Calculated results with some random noise added

- monoclinic HfO2, N_O-Y_Hf pair: approximate HSE06 (remark: the host may rearrange around N_O–Y_Hf(+5); N_O–Y_Hf(+5) may not be converged; N_O(+5) may not be converged) defect-pair binding energy for N_O(+5) + Y_Hf(0) → N_O–Y_Hf(+5) 1.33 eV
- HfZrO4 in Pc, substitutional Ga on the Hf site immediately neighbouring Al substituting for Hf, an ordered alloy: approximate HSE06 (remark: some electrons of Al_Hf–Ga_Hf(-4) may be the host's own; Al_Hf–Ga_Hf(-4) may not be converged) -2/-4 thermodynamic level (from VBM) 5.17 eV
- wurtzite GaN, complex of the In_Ga substitutional defect and a vacancy left by a missing N atom at nearest-neighbour separation: approximate HSE06 binding energy (positive if they attract) (In_Ga(0) + v_N(+2) → In_Ga–v_N(+2)) 0.37 eV
- β-Ga2O3 in C2/m, substitutional Zn on the Ga site paired with the Zn-on-Ga substitution at nearest-neighbour distance: approximate HSE06 ε(0/-1) − E_V 1.62 eV
- c-Si, C on Si's site next to interstitial Cl: approximate HSE06 (remark: the host may rearrange around C_Si–Cl_i(0)) pair binding energy (C_Si(0) + Cl_i(0) → C_Si–Cl_i(0)) 0.3 eV
- 4H-SiC in P63mc, one Al atom in place of a host Si atom as a nearest neighbour of substitutional Al on the Si site: approximate HSE06 ε(-1/-2) − E_V 0.74 eV